## Rh₉Au₂Pt in P4/mmm, #123
ML-r2SCAN meta-GGA results
C33: 335 GPa

## Ti2RhS4 in Cm
ML-r2SCAN meta-GGA results
C33: 169 GPa